{"formula": "Ca3Ir", "sg": "#63", "xc": "ML-DFT-r2SCAN", "elastic constant (C33) [GPa]": 54}
{"formula": "Y2NiB10", "sg": "#55", "xc": "ML-DFT-r2SCAN", "colour CIELAB (L*)": 68.7}
{"formula": "RbYGeS4", "sg": "#11", "case": "temperature: 300 K", "xc": "ML-r2SCAN+rVV10", "lattice thermal conductivity (c) [W/(m K)]": 0.59}
{"formula": "As2SeS2", "sg": "P21/c", "xc": "ML-r2SCAN+rVV10 and r2SCAN", "electron polaron mass [m_e]": 0.48}